Values estimated by a neural network for real and hypothetical materials (not simulated directly).

Task: estimate the ML-r2SCAN+rVV10 result for amorphous AlInS (atomic ratio Al:In:S = 16:4:80) (remark: a learned potential made the glass).
Answer: energy of formation ΔEf -0.4 eV atom⁻¹